Predictions of a model fitted to DFT for possibly hypothetical materials.

When HfTi2Mo (F-43m) is calculated with ML-r2SCAN meta-GGA, the imaginary part of the interband dielectric function at 1.25 eV is 25.5. We ran ML-r2SCAN meta-GGA on BaPt4Au (Cmmm) and found that its imaginary part of the interband dielectric function at 1.25 eV is 30.9.